Machine-learned estimates follow: all values approximate what the named method would give, and none is a calculation or measurement. Some random noise has been added.

The segregation energy (final minus initial energy as the dopant leaves the semiconductor interior for the best interface site) that ML-predicted DFT-r2SCAN assigns to the Cr_i defect at an interface site in the Ta/Ge (001) stack (remark: an idealized interface) is -3.0 eV.
The ML-predicted DFT-r2SCAN value of the relaxed work of adhesion for Ga (010) in contact with WSi2 (001) across an interface containing 1.1e15 atoms/cm² of H (remark: not checked against measurements) is about 1.3 J/m2.
The table lists the ML-predicted DFT-r2SCAN work of separation (relaxed, with the impurity staying on whichever surface gives the lower energy) for the Ni (001)/SrO-terminated SrTiO3 (001) interface with H at 4.0 atoms per nm² (remark: not checked against measurements) as 0.57 J/m2.
This section concerns Sb at the O position complexed with H at the O position in A-lanthana, whose pairing energy (positive = bound) for neutral pair from neutral constituents in ML-predicted DFT-HSE06 is about 0.64 eV.
ML-predicted DFT-HSE06 predicts the pairing energy (neutral defects, energy cost of separating the pair) for the $\mathrm{S_{i}}$-$\mathrm{C_{i}}$ complex in alpha-quartz SiO$_2$ to be about 1.8 eV.
Property: binding energy (positive if they attract) (between neutral defects); system: a Hf–O defect pair (Hf_{Sn}–Oᵢ) in cassiterite (SnO₂); ML-predicted DFT-HSE06 value: about 0.96 eV.
The ML-predicted DFT-r2SCAN data give the segregation energy (negative when the best interface site is more stable than a site inside the semiconductor) for Se substituting for Si at the Si (110) face beneath a layer of Hf (remark: an idealized interface) as -2.96 eV.
Our ML-predicted DFT-r2SCAN estimate of the dopant segregation energy for the Pd_i defect at an interface site in the Gd (hcp)/SiGe (110) stack (remark: an idealized interface) is -3.0 eV.
Note on the (P_Si + Ag_i) complex in zincblende SiGe (F-43m, modeled as an ordered alloy): association energy (positive means attraction) for neutral pair from neutral constituents with ML-predicted DFT-HSE06 is 0.3 eV.
In the case of a vacancy with two Be and two B on neighbouring lattice sites in diamond-cubic Ge (remark: all defects neutral), the overall binding energy from ML-predicted DFT-HSE06 is about 1.3 eV.
